compound, symmetry, case, method, remark, result
La6CuIr3Rh2, "Cmmm, no. 65", -, ML-r2SCAN, -, Drude plasma energy ħΩ_p 3.11 eV
Ag4TiO4, "I4cm, no. 108", -, ML-HSE06, -, predicted E_gap 1.92 eV
GeP2, "Pbam, no. 55", "substitutional selenium impurity at the phosphorus site, at the chemical potential limit most favorable to the defect", ML-r2SCAN+rVV10 with HSE06 band edges, further charges may be stable, E_form (EF at midgap) 0.67 eV
Y3Cu3Al, Amm2, -, ML-r2SCAN, without LO-TO splitting, highest phonon wavenumber at q = 0 (without LO–TO splitting) 262 cm⁻¹